Machine-learning estimates, not calculations

According to ML-predicted r2SCAN+rVV10, tetragonal Fe$_2$B(101) on top of monoclinic MoTe$_2$(001) has an ideal work of separation (W$_{sep}$) of 1.2 J m⁻².